an orthorhombic Mo2C(101)/orthorhombic KAuO2(010) Schottky contact was studied in ML-r²SCAN+rVV10 with HSE06 band edges (remark: this method failed a lab check), where its Schottky barrier height for electrons equals 0.54 eV.
a rhombohedral Ni3Se2(10-11)/hexagonal GaN(10-10) Schottky contact was studied in ML-r²SCAN+rVV10 with HSE06 band edges (remark: this method failed a lab check), where its Schottky barrier height for electrons equals 1.36 eV.